Rough figures, taken from calculations and perturbed at random

Calculations on P on Si's site next to interstitial O in β-Si3N4 with approximate HSE06 (remark: the host may rearrange around O_i(-2)) yield an energy released by the reaction P_Si(+1) + O_i(-2) → P_Si–O_i(-1) of 2.04 eV.

Calculations on Si on the Zr sublattice directly beside the N-on-O substitution in monoclinic ZrO2 with approximate HSE06 yield a defect-pair binding energy for N_O(-1) + Si_Zr(0) → N_O–Si_Zr(-1) of 0.76 eV.

Calculations on a vacancy left by a missing O atom as a nearest neighbour of one In atom in place of a host Hf atom in monoclinic HfO2 with approximate HSE06 yield a binding energy (positive if they attract) (In_Hf(0) + v_O(+2) → In_Hf–v_O(+2)) of 0.53 eV.

With approximate HSE06, we obtain for P substituting for Si with Mg on the Si sublattice as its nearest neighbour in 4H-SiC (P63mc) a binding energy evaluated at the conduction band's bottom of 1.28 eV.

Calculations on the As_Si-N_Si complex in diamond cubic Si (Fd-3m) with approximate HSE06 yield a binding energy at E_F = the valence band's top of -0.26 eV.

Calculations on a complex of a N atom occupying a S site and a Mo vacancy in 2H-MoS2 with approximate HSE06 (remark: N_S–v_Mo can rearrange into a lower defect) yield a binding energy (positive if they attract) (between neutral defects) of 0.84 eV.

With approximate HSE06, we obtain for F replacing a N atom paired with a Zn_Ga substitution in wurtzite GaN a binding energy with the Fermi level at the valence band's top of 1.27 eV.

Calculations on In substituting for Ga paired with In substituting for Ga in beta-Ga2O3 with approximate HSE06 yield a binding energy for In_Ga(0) + In_Ga(0) → In_Ga–In_Ga(0) of -0.05 eV.

With approximate HSE06, we obtain for the Al_Si-Na_i complex in alpha-quartz SiO2 (remark: the host may rearrange around Al_Si–Na_i(-2); some electrons of Al_Si–Na_i(-2) may be the host's own; the host may rearrange around Na_i(-1)) a defect-pair binding energy for Al_Si(-1) + Na_i(-1) → Al_Si–Na_i(-2) of -0.42 eV.

Calculations on beryllium substituting for aluminum paired with the aluminum vacancy in wurtzite AlN with approximate HSE06 (remark: Be_Al–v_Al can rearrange into a lower defect; v_Al can rearrange into a lower defect) yield a binding energy (positive if they attract) (between neutral defects) of 0.56 eV.

With approximate HSE06, we obtain for a single Zn interstitial as a nearest neighbour of one Cu atom in place of a host Zn atom in wurtzite ZnO a binding energy of the pair in charge state +1 of 2.14 eV.

Calculations on a vacancy of Al next to a vacancy of O in sapphire (Al2O3) with approximate HSE06 (remark: v_Al–v_O(+3) can rearrange into a lower defect; the host may rearrange around v_Al–v_O(+3); the host may rearrange around v_Al(+1); v_Al can rearrange into a lower defect) yield a binding energy (positive if they attract) (v_Al(+1) + v_O(+2) → v_Al–v_O(+3)) of 1.77 eV.